Output of a DFT surrogate (not first-principles results).

Calculations on the interface of AlSb with In₀.₉₃₇₅Ga₀.₀₆₂₅As₀.₉₃₇₅Sb₀.₀₆₂₅ grown on GaSb(001) with ML-HSE06 + SOC (remark: this method failed a lab check) yield a hole barrier from the first layer into the second layer of 0.13 eV.

Calculations on amorphous Si₀.₇₆Nb₀.₂₄OxNy (N/(N+O) = 0.1) with ML-r2SCAN with HSE06's shift (remark: a learned potential made the glass; this method failed a lab check) yield a predicted Tauc gap of 4.18 eV.

Calculations on BaZnHf₂N₄ (space group Cmcm, No. 63) with ML-r2SCAN yield a predicted Eg of 0.88 eV.

With ML-r2SCAN, we obtain for Y(SeO₄)F (space group C2/m, No. 12) a mh of 7.3 m_e.

Calculations on amorphous Si₀.₂₃C₀.₆N₀.₁₇ (density 2.051 g/cm³) with ML-r2SCAN (remark: a learned potential made the glass) yield a dielectric constant κ (static) of 10.8.

With ML-r2SCAN+rVV10, we obtain for amorphous Ta34Te66 (remark: a learned potential made the glass) a formation energy of -0.26 eV atom⁻¹.

Calculations on YIn on N-terminated diamond(110) with ML-r2SCAN yield an energy per unit interface area of 4.06 J/m2.

With ML-r2SCAN+rVV10 with HSE06 band edges, we obtain for a Fm-3m BaF₂(110)/I4/mcm KInTe₂(110) junction, coincidence cell 2 a hole barrier from the film into the substrate of -5.01 eV.